Estimated by a model fitted to DFT

{"compound": "AlAs", "system": "beryllium interstitial migration, q=+2", "method": "ML-hybrid DFT (HSE06)", "migration barrier [eV]": 0.71}
{"compound": "polar orthorhombic HfO2", "space_group": "Pca21", "system": "nitrogen–copper defect pair (N(O)–Cu(i))", "method": "ML-predicted hybrid DFT (HSE06)", "pairing energy (isolated defects minus complex) for (N(O)-Cu(i))••• from N(O)• + Cu(i)•• [eV]": 0.08}
{"compound": "4H-SiC", "space_group": "P63mc", "system": "Cl on C's site next to Ti on Si's site", "method": "ML-predicted hybrid DFT (HSE06)", "remark": "shallow levels aren't counted", "trap level E_t − E_v (+2/+1) [eV]": 2.09}
{"compound": "cubic BAs", "space_group": "F-43m", "system": "Si on As's site next to interstitial Mn", "method": "surrogate hybrid DFT (HSE06)", "pairing energy (isolated defects minus complex) for (Si(As)-Mn(i))× from Si(As)′ + Mn(i)• [eV]": 0.87}
{"compound": "ZrO2", "space_group": "P21/c", "system": "vanadium interstitial migration, monoclinic, q=+2", "method": "ML-DFT (r2SCAN)", "migration barrier [eV]": 2.75}
{"compound": "BN", "space_group": "F-43m", "system": "Si on B's site next to W on B's site", "method": "estimated hybrid DFT (HSE06)", "remark": "shallow levels aren't counted", "trap level E_t − E_v (0/−1) [eV]": 5.4}
{"compound": "alpha-quartz SiO2", "space_group": "P3221", "system": "nitrogen–antimony defect pair (N(O)–Sb(Si))", "method": "ML-predicted hybrid DFT (HSE06)", "pairing energy (isolated defects minus complex) for E_F = E_v + E_g/2 [eV]": 2.6}
{"compound": "InGaZnO4", "space_group": "P2/m", "system": "selenium–zinc defect pair (Se(O)–Zn(Ga)), ordered alloy", "method": "surrogate hybrid DFT (HSE06)", "pairing energy (isolated defects minus complex) for (Se(O)-Zn(Ga))′ from Se(O)× + Zn(Ga)′ [eV]": 0.2}
{"compound": "zinc-blende SiGe", "system": "palladium–nitrogen defect pair (Pd(Ge)–N(i)), ordered alloy", "method": "surrogate hybrid DFT (HSE06)", "pairing energy (isolated defects minus complex) for (Pd(Ge)-N(i))× from Pd(Ge)× + N(i)× [eV]": 0.98}
{"compound": "InP", "system": "lutetium–hydrogen defect pair (Lu(In)–H(i))", "method": "estimated hybrid DFT (HSE06)", "remark": "shallow levels aren't counted", "trap level E_t − E_v (+1/−1) [eV]": 1.31}
{"compound": "HfSiO4", "space_group": "I41/amd", "system": "arsenic–tellurium defect pair (As(O)–Te(O))", "method": "ML-estimated hybrid DFT (HSE06)", "remark": "shallow levels aren't counted", "trap level E_t − E_v (+1/0) [eV]": 3.25}
{"compound": "Si2N2O", "space_group": "Cmc21", "system": "tin–tungsten defect pair (Sn(Si)–W(Si))", "method": "estimated hybrid DFT (HSE06)", "remark": "shallow levels aren't counted", "trap depth E_c − E_t (0/−2) [eV]": 1.75}
{"compound": "Sc2O3", "space_group": "Ia-3", "system": "scandium-vacancy-assisted migration of scandium-site manganese, bixbyite, q=+1", "method": "ML-DFT (r2SCAN)", "migration barrier [eV]": 3.04}
{"compound": "zinc-blende GaAs", "space_group": "F-43m", "system": "Na on Ga's site next to Ti on Ga's site", "method": "estimated hybrid DFT (HSE06)", "pairing energy (isolated defects minus complex) for neutral defects [eV]": 1.06}
{"compound": "Ge", "system": "barium–fluorine defect pair (Ba(Ge)–F(i))", "method": "ML-hybrid DFT (HSE06)", "pairing energy (isolated defects minus complex) for neutral defects [eV]": 1.44}
{"compound": "diamond cubic Si", "space_group": "Fd-3m", "system": "Ga on Si's site next to Pd on Si's site", "method": "ML-estimated hybrid DFT (HSE06)", "pairing energy (isolated defects minus complex) for (Ga(Si)-Pd(Si))′ from Ga(Si)′ + Pd(Si)× [eV]": 0.38}